Estimates, from a fitted model

For each compound: ML-estimated band gap [eV]; ML-estimated linear thermal expansion coefficient [10⁻⁶/K]; ML-estimated bulk modulus [GPa]; ML-estimated Young's modulus E [GPa]; ML-estimated formation enthalpy per atom [eV per atom]
MoLa₂N₄ | 1.9, 9, 113, 124, -1.2
CdS₀.₆O₀.₄ | 2.0, 4.7, 72, 51, -1.0
Si0.9Zr2.1N4 | 2.8, 6.2, 203, 258, -1.6
TiMgBaS₄ | 2.2, 14, 34.7, 49.8, -1.8
Na₀.₇₅Li₀.₂₅GaAs₂O₇ | 4.9, 9, 85, 113, -1.8
CsMo3S8.64C0.36 | 1.3, 20, 23.6, 33.9, -0.71
Y₅NaS₈ | 2.7, 12, 72, 82, -2.3
MnPS | 1.0, 13, 78, 172, -0.65
GaCsGeO₄ [P2₁/c] | 5.1, 13, 43.8, 56, -2.2
Cu₃Bi₆AsS₁₀ | 0.9, 14, 43.1, 51, -0.32
CdTe₀.₉O₀.₁ | 1.2, 5.6, 44.2, 37.2, -0.53
Ca₀.₅Ba₀.₅SiO₃ | 6.8, 12, 82, 112, -3.4
Ga₀.₉₈In₀.₀₂N | 3.2, 3.9, 197, 276, -0.71
YClBr | 1.5, 23, 22.1, 32.7, -2.2
Sb₄O₃Se₃ | 1.5, 18, 35.7, 44.4, -0.8
Cs₄.₈₉Al₀.₁₁SO₆ | 3.9, 30, 27.0, 24.6, -1.9